Surrogate-model predictions

A complex of Ag replacing a Hf atom and a Li_i interstitial in polar orthorhombic HfO2 was studied in ML-estimated HSE06 (remark: shallow levels aren't counted), where its transition level above valence band (0/-1) equals 1.41 eV.